crystal; method; remark; result
KTaO3/NaSbO3 on LaGaO3(001); an ML model of a dielectric-dependent hybrid + SOC; this method failed a lab check; valence-band offset (KTaO3 minus NaSbO3) 0.56 eV
Sr0.5Ca0.5Zr0.75Ti0.25O3/PbSnO3 on Sr0.5Ca0.5Zr0.75Ti0.25O3(001); an ML model of a dielectric-dependent hybrid + SOC; this method failed a lab check; valence-band offset (Sr0.5Ca0.5Zr0.75Ti0.25O3 minus PbSnO3) -0.91 eV
Pb0.5Ca0.5HfO3/YScO3 heterojunction on SrTiO3(001); an ML model of a dielectric-dependent hybrid + SOC; this method failed a lab check; valence-band offset (Ca0.5Pb0.5HfO3 minus YScO3) 1.11 eV
β-Ga1.75In0.25O3/β-Ga0.5Al1.5O3 heterojunction on β-Al1.25Ga0.75O3(−201); an ML model of a dielectric-dependent hybrid + SOC; this method failed a lab check; valence-band offset (β-In0.25Ga1.75O3 minus β-Al1.5Ga0.5O3) 0.60 eV